# Properties predicted by machine learning for known or invented materials (not first-principles results)

MnNbO4 [Pm, No. 6] by ML-r²SCAN+U (remark: without LO-TO splitting) → highest zone-center phonon 837 cm-1
SrMg4Sn3O13 [Pmmn, No. 59] by ML-PBEsol+U (remark: without LO-TO splitting) → highest zone-center phonon 874 cm-1
N3ZnO [Imma] by ML-r²SCAN+rVV10 (remark: without LO-TO splitting) → highest zone-center phonon 2337 cm-1
NbSbO5 [P-4m2, No. 115] by ML-r²SCAN+U (remark: without LO-TO splitting) → highest zone-center phonon 896 cm-1
LiLu2O2(GaO3) [Pbam] by ML-HSE06 (remark: without LO-TO splitting) → highest zone-center phonon 769 cm-1
Ba6CaIn8O19 [P31m, No. 157] by ML-r²SCAN+U+rVV10 (remark: without LO-TO splitting) → highest zone-center phonon 656 cm-1
LaCu18Sc17O36 [P-3m1, No. 164] by ML-r²SCAN (remark: without LO-TO splitting) → highest zone-center phonon 748 cm-1
YP3 [P-1, No. 2] by ML-r²SCAN (remark: without LO-TO splitting) → highest zone-center phonon 477 cm-1